Learned estimates of DFT results for possibly hypothetical materials.

Sm2CuPtO6 (space group No. 14) was studied in ML-r2SCAN+U, where its formation energy equals -2.34 eV per atom.
Within ML-DFT-r2SCAN, ZrV2O6 (space group No. 150) is found to have a formation energy of -2.95 eV per atom.
Ti3TaN (space group No. 221) was studied in ML-DFT-r2SCAN, where its formation energy equals -0.82 eV per atom.
Within ML-DFT-r2SCAN, YScNi2Al (space group R-3m) is found to have a formation energy of -0.51 eV per atom.